Approximate values: calculated results with some random noise added.

Property: transition level above valence band (+1/0); system: Al on Zr's site next to Ta on Zr's site in monoclinic ZrO2 (P21/c); approximate PBE0 value: 1.23 eV.
Question: For B on N's site next to interstitial H in h-BN (P63/mmc), what is the transition level above valence band (0/-1) in approximate r2SCAN? Answer: about 2.24 eV.
Result for the P–vacancy complex (P$_{\mathrm{Si}}$–Vac$_{\mathrm{Si}}$) in zinc-blende Si$_{0.5}$Ge$_{0.5}$ (F$\bar{4}$3m, cubic, ordered alloy phase) (remark: P_Si–v_Si(+1) can rearrange into a lower defect; P_Si–v_Si can rearrange into a lower defect), approximate r2SCAN level, transition level above valence band (+1/0): -0.33 eV.
Approximate PBE0 predicts the transition level above valence band (+1/0) for an Al-on-Si substitution (Al$_{\mathrm{Si}}$) in hafnon (hafnium orthosilicate) to be 0.7 eV.
Based on approximate PBE0, the transition level above valence band (+2/+1) for an O-on-F substitution (O$_{\mathrm{F}}$) in fluorite calcium difluoride (remark: the host may rearrange around O_F(+2); the host may rearrange around O_F(+1)) is estimated at about 1.7 eV.
Using approximate r2SCAN, we find that the transition level above valence band (+1/0) for the Hf–Si complex (Hf$_{\mathrm{Zr}}$–Si$_{\mathrm{Zr}}$) in monoclinic zirconium oxide is -0.18 eV.
Going by approximate HSE06, the transition level above valence band (+3/+2) for the C–Cl complex (C$_{\mathrm{Si}}$–Cl$_{\mathrm{C}}$) in 4H-carborundum (P6$_{3}$mc, hexagonal) (remark: C_Si–Cl_C can rearrange into a lower defect) should be 0.6 eV.
System: a La-on-Zr substitution (La$_{\mathrm{Zr}}$) in monoclinic zirconium oxide (remark: the host may rearrange around La_Zr(+1)); functional: approximate HSE06; transition level above valence band (+1/0): about 0.19 eV.
Property: transition level above valence band (+2/+1); system: C on Si's site next to O on C's site in 4H-SiC (P63mc); approximate r2SCAN value: 0.80 eV.
The approximate HSE06 transition level above valence band (+2/0) for La on Hf's site next to La on Hf's site in HfZrO4 (Pc, an ordered alloy) (remark: the host may rearrange around La_Hf–La_Hf(+2); the host may rearrange around La_Hf–La_Hf(0); La_Hf–La_Hf can rearrange into a lower defect) is about 0.35 eV.
With approximate r2SCAN, the transition level above valence band (-1/-2) for a Mg-on-Ge substitution (Mg$_{\mathrm{Ge}}$) in α-quartz germanium oxide (P3$_{1}$21, trigonal) is about 2.16 eV.
The approximate PBE0 result for the transition level above valence band (0/-1) of the F–vacancy complex (F$_{\mathrm{O}}$–Vac$_{\mathrm{Mg}}$) in B1 magnesia is 1.05 eV.
Within approximate PBE0, the transition level above valence band (+2/+1) for Si on Al's site next to Zr on Al's site in wurtzite AlN (P63mc) comes to about 4.4 eV.
Based on approximate r2SCAN, the transition level above valence band (+4/+3) for the W–H complex (W$_{\mathrm{In}}$–H$_{\mathrm{i}}$) in indium gallium zinc oxide (P2/m, monoclinic, ordered alloy phase) (remark: W_In–H_i(+4) may not be converged) is estimated at 0.90 eV.
In the approximate PBE0 description of the Ca–Ca complex (Ca$_{\mathrm{Y}}$–Ca$_{\mathrm{Y}}$) in cubic yttrium(III) oxide, the transition level above valence band (0/-2) is 1.25 eV.
Using approximate PBE0, we find that the transition level above valence band (0/-2) for the Al–H complex (Al$_{\mathrm{Zr}}$–H$_{\mathrm{i}}$) in baddeleyite (zirconium oxide) is about 4.84 eV.
